Rough figures, taken from calculations and perturbed at random.

Using approximate HSE06 hybrid DFT, we find that the transition level below conduction band (-2/-3) for a Zn-site vacancy paired with N at the O position in InGaZnO4 (P2/m, modeled as an ordered alloy) (remark: N_O–v_Zn(-3) can rearrange into a lower defect; N_O–v_Zn can rearrange into a lower defect; at or just beyond a band edge in HSE06) is 0.3 eV.
With the approximate HSE06 hybrid DFT functional, the transition level below conduction band (0/-1) for Sn at the Si position paired with Hf at the Si position in low quartz (SiO2) (remark: the host may rearrange around Hf_Si–Sn_Si(-1)) works out to about 1.95 eV.
The approximate HSE06 hybrid DFT transition level below conduction band (-1/-3) for an O-site vacancy paired with La at the Zr position in HfZrO4 (Pc, modeled as an ordered alloy) is 0.33 eV.
Here the transition level below conduction band (-2/-4) for Ta at the Hf position paired with N at the O position in HfZrO4 (Pc, modeled as an ordered alloy) (remark: some electrons of N_O–Ta_Hf(-4) may be the host's own) is given by approximate HSE06 hybrid DFT as about 0.18 eV.
Using approximate HSE06 hybrid DFT, we find that the transition level below conduction band (+5/+3) for Sr at the La position paired with N at the O position in rhombohedral LaAlO3 (remark: N_O–Sr_La(+5) may not be converged) is 5.5 eV.
The entry for a Ga-site vacancy paired with Zn at the Ga position in zinc-blende GaSb (F-43m) (remark: the host may rearrange around Zn_Ga–v_Ga(0)) records the approximate HSE06 hybrid DFT transition level below conduction band (0/-2) as about 0.46 eV.
Result for Ge at the Al position paired with F at the O position in alpha-Al2O3 (R-3c), approximate HSE06 hybrid DFT level, transition level below conduction band (+2/0): about 3.6 eV.
For S on O's site next to W on Hf's site in monoclinic HfO2 (P21/c) (remark: some electrons of S_O–W_Hf(-3) may be the host's own; a level of S_O–W_Hf may be missing), the approximate HSE06 hybrid DFT transition level below conduction band (-1/-3) is about 0.12 eV.
Within the approximate HSE06 hybrid DFT approximation, the transition level below conduction band (0/-2) for Sc on Hf's site next to interstitial Cu in monoclinic HfO2 (P21/c) takes the value 0.6 eV.
We report the approximate HSE06 hybrid DFT transition level below conduction band (+3/+2) for an O-site vacancy paired with N at the O position in β-Ga2O3 as 3.26 eV.
